Estimates for ideal, clean interfaces

At the ML-estimated r²SCAN+rVV10 level, NdS(100) (Fm-3m) on top of Sb2Se3(101) (Pnma) (remark: this method failed a lab check: work of separation) shows a work of separation of 0.86 J/m2.
At the ML-estimated r²SCAN+rVV10 level, AuSn4(110) (Ccce) on top of Pt2Ge3(100) (Pnma) shows a work of separation of 2.16 J/m2.
According to ML-estimated r²SCAN+rVV10, Be(10-11) (P63/mmc) on top of ScSe(100) (Fm-3m) has a work of separation of 1.5 J/m2.
At the ML-estimated r²SCAN+rVV10 level, MoN(10-10) (P63mc) on top of Cu2GeTe3(010) (Imm2) shows a work of separation of 1.14 J/m2.
According to ML-estimated r²SCAN+rVV10, CuSe2(001) (Pnnm) on top of YOF(0001) (R-3m) (remark: this method failed a lab check: work of separation) has a work of separation of 0.27 J/m2.
According to ML-estimated r²SCAN+rVV10, Pt2Si3(10-10) (P63/mmc) on top of Au(100) (Fm-3m) has a work of separation of 2.37 J/m2.
According to ML-estimated r²SCAN+rVV10, R-3m Al4C3(0001) on Fm-3m SrTe(100) has a work of separation of 0.45 J/m2.
At the ML-estimated r²SCAN+rVV10 level, Pm-3m BaSnO3(100) on R-3m KTbS2(10-14) shows a work of separation of 1.8 J/m2.
According to ML-estimated r²SCAN+rVV10, Lu2Si2O7(110) (C2/m) on top of CdAs2O6(10-11) (P-31m) has a work of separation of 1.14 J/m2.
According to ML-estimated r²SCAN+rVV10, MoO2(001) (P42/mnm) on top of Co2AlSi2(11-20) (P-3m1) has a work of separation of 1.98 J/m2.
According to ML-estimated r²SCAN+rVV10, Pb(100) (Fm-3m) on top of KYS2(10-14) (R-3m) (remark: this method failed a lab check: work of separation) has a work of separation of 0.43 J/m2.
At the ML-estimated r²SCAN+rVV10 level, CoB(001) (Pnma) on top of Bi(0001) (R-3m) shows a work of separation of 1.6 J/m2.
According to ML-estimated r²SCAN+rVV10, I41/a SrMoO4(001) on Cmc21 SrBi2Ta2O9(100) has a work of separation of 1.14 J/m2.
At the ML-estimated r²SCAN+rVV10 level, Ca(001)/rock salt-type NaF(001) (remark: this method failed a lab check: a work of adhesion's change between two substrates) shows a work of separation of 0.37 J/m2.
At the ML-estimated r²SCAN+rVV10 level, Fm-3m K2SiF6(110) on P4/nmm LaOF(100) shows a work of separation of 0.55 J/m2.
According to ML-estimated r²SCAN+rVV10, Fm-3m LiH(100) on R-3m KTbS2(0001) has a work of separation of 0.15 J/m2.
At the ML-estimated r²SCAN+rVV10 level, AlTi4N3(0001) (P63/mmc) on top of GaP(111)A (F-43m) (remark: this method failed a lab check: work of separation) shows a work of separation of 3.13 J/m2.
According to ML-estimated r²SCAN+rVV10, Pm-3m TiRu(110) on F-43m YPtSb(100) (remark: this method failed a lab check: work of separation) has a work of separation of 2.44 J/m2.
According to ML-estimated r²SCAN+rVV10, Fm-3m Ag(100) on Fm-3m Cu(111) has a work of separation of 2.58 J/m2.
At the ML-estimated r²SCAN+rVV10 level, I4/mmm Pa(110) on Pbcm TlF(100) (remark: this method failed a lab check: work of separation) shows a work of separation of 1.33 J/m2.
At the ML-estimated r²SCAN+rVV10 level, TaSi2(0001) (P6422) on top of CaZn2As2(0001) (P-3m1) (remark: this method failed a lab check: work of separation) shows a work of separation of 1.63 J/m2.
According to ML-estimated r²SCAN+rVV10, Cu(111) (Fm-3m) on top of ZrIr3(100) (Pm-3m) has a work of separation of 4.16 J/m2.
At the ML-estimated r²SCAN+rVV10 level, YPt3(110) (Pm-3m) on top of Al2O3(0001) (R-3c) (remark: this method failed a lab check: work of separation) shows a work of separation of 2.33 J/m2.
According to ML-estimated r²SCAN+rVV10, Fm-3m Pd(111) on F-43m ZnTe(111)A (remark: this method failed a lab check: work of separation) has a work of separation of 1.78 J/m2.